Predictions of a model fitted to DFT for real and hypothetical materials:

Calculations on the (112) surface of magnesium manganese sulfide (MgMnS₂) (#115) with ML-r2SCAN yield an ionization potential of 6.00 eV.
With ML-HSE06, we obtain for amorphous Ge₂₄Si₇Se₅₆S₁₃ (at.%) (remark: a learned potential made the glass) a predicted gap without tail states of 2.44 eV.
With ML-r2SCAN+rVV10 with HSE06 band edges, we obtain for a C2/m Nb₆C₅(021) contact to P6₃mc InN(101̄0) (remark: this method failed a lab check) an electron barrier of -0.81 eV.
With ML-r2SCAN with HSE06's shift, we obtain for amorphous (GeO₂)₀.₉₇(TiO₂)₀.₀₃ (remark: a learned potential made the glass; this method failed a lab check) a predicted Tauc gap of 4.94 eV.
Calculations on a Ba₀.₅Sr₀.₅ZrO₃/La₀.₅Y₀.₅LuO₃ heterostructure, coherently strained to (001)-oriented SrTiO₃ with an ML model of a dielectric-dependent hybrid with spin–orbit coupling (remark: this method failed a lab check) yield a hole barrier from the first layer into the second of -0.98 eV.
With ML-r2SCAN+D4, we obtain for Sm₂SiI₂ (#166) (remark: 4f levels left out) a predicted band gap of 0.26 eV.
With ML-HSE06, we obtain for Cs₃AlSiO₅ (#33) an electronic permittivity of 2.70.
With ML-HSE06, we obtain for amorphous Ge₁₂Sb₁₈Te₂₃Se₄₇ (at.%) (remark: a learned potential made the glass) a predicted gap without tail states of 1.75 eV.
With ML-r2SCAN+rVV10, we obtain for the (010) surface of SiSe (#1) an ionization potential of 5.09 eV.
With ML-r2SCAN, we obtain for TcGeO3 (R-3) a predicted band gap of 1.06 eV.
Calculations on RbW₃O₈F₃ (#164) with ML-r2SCAN+rVV10 yield a predicted band gap of 3.19 eV.
With ML-r2SCAN, we obtain for amorphous Zn49Si27Mg12W12 oxide (remark: a learned potential made the glass) a static dielectric constant of 9.7.
With ML-r2SCAN, we obtain for cesium mercury fluoride (CsHgF₂) (#166) a hole mass of 2.28 m_e.
Calculations on Ba₂Ga₂NiSb₃As (#6) with ML-r2SCAN+rVV10 yield a predicted band gap of 0.00 eV.
Calculations on the (210) surface of rubidium dysprosium rhenium oxide (Rb₂DyReO₆) (#225) with ML-r2SCAN yield a surface energy of 0.99 J/m².
Calculations on CdSb₂Se₄ (#12) with ML-r2SCAN+rVV10 yield a predicted band gap of 0.85 eV.
With ML-r2SCAN+D4, we obtain for Y4SiBr6 (Pbam) a shear modulus of 15.1 GPa.
Calculations on NpNi2 (Fd-3m) with ML-r2SCAN yield a resistivity at 300 K of 49 μΩ cm.
With ML-HSE06, we obtain for indium tin oxide (In₇SnO₁₂) (#205) a predicted band gap of 0.00 eV.
With ML-r2SCAN, we obtain for the V_Cu⁰ defect in Ni₆Pt₅Cu intermetallic (#71) (Cu-rich) a formation energy of 1.33 eV.
Calculations on B and Sb on each other's sites in NiSbBO5 (C2/c) (charge: 0) with ML-r2SCAN+U yield an energy to exchange two nearby atoms of 3.88 eV.
Calculations on a Nb₃Sb contact on Si(001), with B segregated at the interface with ML-r2SCAN with HSE06 band edges (remark: this method failed a lab check) yield an electron barrier of 0.40 eV.
With ML-r2SCAN, we obtain for strontium magnesium oxide (SrMg₂O₃) (#136) a mean electron effective mass of 0.43 electron masses.
Calculations on the V_O defect in Li₂CaMgGe₅O₁₄ (#25) with ML-HSE06 (remark: further charges may be stable) yield a transition level above valence band (0/-1) of 3.06 eV.
With ML-r2SCAN and r2SCAN+rVV10, we obtain for AlO(OH) (#36) a static dielectric constant of 7.2.
With ML-r2SCAN, we obtain for the (101̄0) surface of Y₂MgRh₃ intermetallic (#164) a surface energy of 1.64 J/m².
With ML-r2SCAN, we obtain for the (101̄3) surface of PtGa₂ intermetallic (#194) a work function of 4.40 eV.
With ML-r2SCAN, we obtain for zinc cobalt sulfide (ZnCo₃S₈) (#194) a predicted band gap of 0.00 eV.
Calculations on 1L PdSe₂ contacted by TaC(100) with ML-r2SCAN+rVV10 yield a unrelaxed work of separation of 1.49 J/m².
Calculations on the (101̄1) surface of Cr₄₇C₄₈As (#189) with ML-r2SCAN yield a surface energy of 3.02 J/m².
Calculations on 1L ZrNCl contacted by Cu₃Au(111) with ML-r2SCAN+rVV10 with HSE06 band edges (remark: this method failed a lab check) yield an electron barrier of 0.23 eV.
With ML-r2SCAN+rVV10 with HSE06 band edges, we obtain for Cu3Au(111) on HfO2(111) (baddeleyite structure) an electron barrier of 1.92 eV.